ordered CdSn0.5Ge0.5N2 in Pmn2_1, temperature: 300
functional: ML-r2SCAN meta-GGA
direction-averaged phonon thermal conductivity of the isotopically pure crystal at 300 K from the Boltzmann transport equation with r2SCAN: 24.9 W/m-K

AgRuF4 in P2_1/c, (100) slab
functional: ML-r2SCAN meta-GGA
ionization potential: 5.54 eV

PbSn0.5Zr0.5O3/Pb0.5Ba0.5ZrO3, strained to Sr0.5Pb0.5Hf0.75Sn0.25O3 (001)
functional: an ML model of a dielectric-dependent hybrid+SOC
remark: this method failed a lab check
valence band offset (first layer relative to the second layer): 0.08 eV

BaTiO3/YScO3, strained to KNbO3 (001)
functional: an ML model of a dielectric-dependent hybrid+SOC
remark: this method failed a lab check
conduction band offset (second layer relative to the first layer): 3.18 eV

a-AlSiTe (atomic ratio Al:Si:Te = 55:8:37)
functional: ML-r2SCAN with HSE06's shift
remark: a learned potential made the glass; this method failed a lab check
estimated E_Tauc: 1.47 eV

a-Si–Zr–Al–Sr–O–N (17.7 at.% Si, 9.5 at.% Zr, 7 at.% Al, 7 at.% Sr, 33 at.% O and 25.9 at.% N)
functional: ML-r2SCAN+rVV10
remark: a learned potential made the glass
Young's modulus: 119 GPa

R-3 Y6WO12(10-11) on P-43m Cu3VS4(110)
functional: ML-r2SCAN+rVV10 with HSE06 band edges
valence band offset (film relative to the substrate): -2.13 eV

Ga2Se3(010) [Cc] covered by Pd2Si(11-21) [P-62m]
functional: ML-r2SCAN+rVV10 with HSE06 band edges
remark: this method failed a lab check
Schottky barrier to the conduction band: 1.06 eV

fcc Ni, dilute Ru impurity
functional: ML-r2SCAN meta-GGA
enthalpy of solution from the pure element: 0.54 eV

TlZnAl5O10 in R-3c
functional: ML-r2SCAN meta-GGA
incompressibility: 207 GPa

amorphous Co61Y22Bi17 oxide
functional: ML-r2SCAN+rVV10
remark: a learned potential made the glass
Young's modulus: 84 GPa

Sr2CaPd3As4 in P-4m2
functional: ML-r2SCAN meta-GGA
bulk resistivity at room temperature: 53 μΩ-cm